{"formula": "Hf3Sc on amorphous HfO2 with 7 O/nm² between them", "xc": "ML-r²SCAN", "remark": "a learned potential made the glass; this method failed a lab check", "effective work function [eV]": 3.42}
{"formula": "crystalline technetium in contact with alumina", "xc": "ML-r²SCAN", "remark": "a learned potential made the glass; this method failed a lab check", "effective work function [eV]": 4.51}
{"formula": "crystalline Zr3TiN4 on amorphous HfO2", "xc": "ML-r²SCAN", "remark": "a learned potential made the glass; this method failed a lab check", "effective work function [eV]": 3.45}
{"formula": "Sr₃Cu in contact with alumina", "xc": "ML-r²SCAN", "remark": "a learned potential made the glass; this method failed a lab check", "effective work function [eV]": 3.27}